Surrogate-model predictions

{"compound": "Na(110) on top of ZnTiO3(0001)", "method": "estimated r²SCAN+rVV10", "remark": "this method failed a lab check: a work of adhesion's change between two substrates", "work of interfacial separation per unit area [J/m2]": 1.2}
{"compound": "MgPd(111) [Pm-3m] deposited on Al(111) [Fm-3m]", "method": "estimated r²SCAN+rVV10", "interface separation energy [J/m2]": 3.06}
{"compound": "P4/nmm LaCuOS(001) on I-4 Cu2ZnSnSe4(100)", "method": "estimated r²SCAN+rVV10", "interface separation energy [J/m2]": 0.9}
{"compound": "P63/mmc Re(10-10) on Pnma PbCl2(001)", "method": "estimated r²SCAN+rVV10", "remark": "this method failed a lab check: work of separation", "interface separation energy [J/m2]": 1.11}
{"compound": "YRh2(110) [Fd-3m] deposited on CdF2(110) [Fm-3m]", "method": "estimated r²SCAN+rVV10", "remark": "this method failed a lab check: work of separation", "interface separation energy [J/m2]": 2.58}
{"compound": "P63/mmc TaS2(0001) on P213 PdGa(111)", "method": "estimated r²SCAN+rVV10", "interface separation energy [J/m2]": 1.35}
{"compound": "InGaN2(100) [Pmc21] [wurtzite (11-20)] deposited on NaCl(110) [Fm-3m]", "method": "estimated r²SCAN+rVV10", "interface separation energy [J/m2]": 0.7}
{"compound": "Cr(110) on NbSi2(11−21) (C40 structure)", "method": "estimated r²SCAN+rVV10", "remark": "this method has passed no lab check, and failed one on pairs that react", "work of interfacial separation per unit area [J/m2]": 4.02}
{"compound": "PdTe(10-10) [P63/mmc] deposited on PdSi(101) [Pnma]", "method": "estimated r²SCAN+rVV10", "interface separation energy [J/m2]": 1.19}
{"compound": "Mn3Ga(001) [I4/mmm] deposited on Bi2Al4O9(010) [Pbam]", "method": "estimated r²SCAN+rVV10", "remark": "this method failed a lab check: work of separation", "interface separation energy [J/m2]": 1.58}
{"compound": "MoSi2(001) [I4/mmm] deposited on TiAlN2(001) [P4/mmm] [rock salt (100)]", "method": "estimated r²SCAN+rVV10", "interface separation energy [J/m2]": 2.33}
{"compound": "Ni3P(101) [I-4] deposited on LaCd(110) [Pm-3m]", "method": "estimated r²SCAN+rVV10", "interface separation energy [J/m2]": 3.02}
{"compound": "PtSn2(110) [Fm-3m] deposited on FeCo(110) [Pm-3m]", "method": "estimated r²SCAN+rVV10", "interface separation energy [J/m2]": 2.88}
{"compound": "Hf5Si3(0001) [P63/mcm] deposited on Ti2GaN(0001) [P63/mmc]", "method": "estimated r²SCAN+rVV10", "interface separation energy [J/m2]": 4.44}
{"compound": "WTe2(001) [Pmn21] deposited on W5Si3(110) [I4/mcm]", "method": "estimated r²SCAN+rVV10", "interface separation energy [J/m2]": 1.14}
{"compound": "AcH2(111) [Fm-3m] deposited on BiVO4(010) [C2/c]", "method": "estimated r²SCAN+rVV10", "remark": "this method failed a lab check: work of separation", "interface separation energy [J/m2]": 1.9}
{"compound": "F-43m InP(111)B on R-3m RbLaS2(0001)", "method": "estimated r²SCAN+rVV10", "interface separation energy [J/m2]": 0.49}
{"compound": "Fddd BaAu2P4(011) on Pnnm OsSb2(010)", "method": "estimated r²SCAN+rVV10", "interface separation energy [J/m2]": 1.46}
{"compound": "Fe3Si(111) [Fm-3m] deposited on Bi2GeTe4(0001) [R-3m]", "method": "estimated r²SCAN+rVV10", "remark": "this method failed a lab check: work of separation", "interface separation energy [J/m2]": 1.48}
{"compound": "VN(100) [Fm-3m] deposited on SnO2(110) [P42/mnm]", "method": "estimated r²SCAN+rVV10", "remark": "this method failed a lab check: work of separation", "interface separation energy [J/m2]": 1.49}
{"compound": "YMg(110) [Pm-3m] deposited on ZnAl2Se4(100) [I-4]", "method": "estimated r²SCAN+rVV10", "remark": "this method failed a lab check: work of separation", "interface separation energy [J/m2]": 1.45}
{"compound": "MgCu2(110) [Fd-3m] deposited on CaSe(100) [Fm-3m]", "method": "estimated r²SCAN+rVV10", "remark": "this method failed a lab check: work of separation", "interface separation energy [J/m2]": 1.14}
{"compound": "ZrGe(001) [Pnma] deposited on PdHg(110) [P4/mmm]", "method": "estimated r²SCAN+rVV10", "interface separation energy [J/m2]": 1.97}
{"compound": "TiAl3(001) [I4/mmm] deposited on NbB(111) [Cmcm]", "method": "estimated r²SCAN+rVV10", "interface separation energy [J/m2]": 4.2}